Predictions of a model fitted to DFT for real and hypothetical materials

At the ML-r2SCAN+rVV10 level, Rb3LuBi2S6 (C2/m) shows a hole mass of 1.1 m_e.

At the ML-DFT-r2SCAN level, GdAl6MoPb3BrO16 (R-3) shows a formation energy of -2.7 eV per atom.

According to ML-r2SCAN+rVV10, single-layer InSe in contact with Cu(100) has a unrelaxed work of separation of 0.9 J/m².

According to ML-r2SCAN+rVV10 with HSE06 band edges, Pnma CaZrO3(001) on I41/amd TiO2(101), fit 2 has a valence offset (film less substrate) of 0.0 eV.